Approximate values: calculated results with some random noise added.

For a substitutional N impurity at the O site complexed with a substitutional Zn impurity at the Al site (N_O–Zn_Al) in α-alumina, we find the approximate r2SCAN meta-GGA binding energy (positive if they attract) (N_O(+2) + Zn_Al(0) → N_O–Zn_Al(+2)) to be about 1.40 eV.
The approximate PBE0 result for the binding energy (positive if they attract) (F_O(+1) + Ge_Y(+1) → F_O–Ge_Y(+2)) of a substitutional F impurity at the O site complexed with a substitutional Ge impurity at the Y site (F_O–Ge_Y) in cubic yttrium oxide is 0.31 eV.
Within approximate HSE06 hybrid DFT, the binding energy (positive if they attract) (Ga_Zn(+1) + v_Zn(-2) → Ga_Zn–v_Zn(-1)) for a substitutional Ga impurity at the Zn site complexed with a Zn vacancy (Ga_Zn–V_Zn) in zinc oxide comes to about 1.0 eV.
The predicted binding energy (positive if they attract) (F_O(+1) + v_Hf(0) → F_O–v_Hf(+1)) for F on O's site next to a vacancy of Hf in HfZrO4 (Pc, an ordered alloy) (remark: F_O–v_Hf(+1) can rearrange into a lower defect; the host may rearrange around F_O–v_Hf(+1); F_O–v_Hf can rearrange into a lower defect; v_Hf(0) can rearrange into a lower defect; the host may rearrange around v_Hf(0); v_Hf can rearrange into a lower defect), using approximate r2SCAN meta-GGA, is 0.3 eV.
Checked the approximate HSE06 hybrid DFT binding energy (positive if they attract) (Fermi level at the valence band's top) for an As-on-B antisite complexed with a substitutional Si impurity at the B site (As_B–Si_B) in cubic boron arsenide and got about -0.77 eV.
In this work, the binding energy (positive if they attract) (Fermi level at the conduction band's bottom) for a substitutional Ba impurity at the Hf site complexed with a substitutional Ta impurity at the Hf site (Ba_Hf–Ta_Hf) in monoclinic hafnium oxide at the approximate HSE06 hybrid DFT level is -0.2 eV.
The approximate HSE06 hybrid DFT value of the binding energy (positive if they attract) (Fermi level at the conduction band's bottom) for La on Hf's site next to Si on Hf's site in HfSiO4 (I41/amd) is -0.70 eV.
Using approximate PBE0, we find that the binding energy (positive if they attract) (F_O(-1) + P_Si(-1) → F_O–P_Si(-2)) for a substitutional F impurity at the O site complexed with a substitutional P impurity at the Si site (F_O–P_Si) in alpha-quartz silica (P3₂21) is 0.58 eV.
Our approximate r2SCAN meta-GGA estimate of the binding energy (positive if they attract) (C_O(-1) + C_O(-1) → C_O–C_O(-2)) for C on O's site next to C on O's site in HfO2 (Pca21) (remark: a level of C_O–C_O may be missing) is 2.60 eV.
Approximate r2SCAN meta-GGA predicts the binding energy (positive if they attract) (C_O(-1) + Cl_O(+1) → C_O–Cl_O(0)) for a substitutional C impurity at the O site complexed with a substitutional Cl impurity at the O site (C_O–Cl_O) in sapphire (alumina) to be 0.9 eV.
With the approximate PBE0 functional, the binding energy (positive if they attract) (Sn_Si(0) + v_Si(-4) → Sn_Si–v_Si(-4)) for a substitutional Sn impurity at the Si site complexed with a Si vacancy (Sn_Si–V_Si) in α-quartz silica (remark: Sn_Si–v_Si(-4) may not be converged; Sn_Si–v_Si can rearrange into a lower defect; v_Si(-4) may not be converged) works out to about 2.21 eV.
Modelling a substitutional Sr impurity at the Hf site complexed with a substitutional Y impurity at the Hf site (Sr_Hf–Y_Hf) in monoclinic hafnium oxide (P2₁/c) with approximate HSE06 hybrid DFT, one finds that the binding energy (positive if they attract) (Fermi level at the conduction band's bottom) is about -0.09 eV.
Using approximate r2SCAN meta-GGA, we find that the binding energy (positive if they attract) (Be_Ga(-1) + v_Ga(-2) → Be_Ga–v_Ga(-3)) for a substitutional Be impurity at the Ga site complexed with a Ga vacancy (Be_Ga–V_Ga) in gallium nitride (remark: Be_Ga–v_Ga can rearrange into a lower defect) is -0.50 eV.
The short answer is that the approximate HSE06 hybrid DFT binding energy (positive if they attract) (C_O(+6) + Cl_O(+1) → C_O–Cl_O(+7)) for C on O's site next to Cl on O's site in monoclinic ZrO2 (P21/c) (remark: the host may rearrange around C_O–Cl_O(+7); C_O–Cl_O(+7) may not be converged; C_O(+6) may not be converged; a level of C_O–Cl_O may be missing) is about -0.8 eV.
Result for a substitutional N impurity at the O site complexed with a substitutional N impurity at the O site (N_O–N_O) in argutite (germanium dioxide), approximate PBE0 level, binding energy (positive if they attract) (N_O(-1) + N_O(0) → N_O–N_O(-1)): about 0.1 eV.
For a monovacancy complexed with interstitial F (V_Ge–Fᵢ) in germanium, we find the approximate r2SCAN meta-GGA binding energy (positive if they attract) (v_Ge(-1) + F_i(-1) → v_Ge–F_i(-2)) to be 0.83 eV.
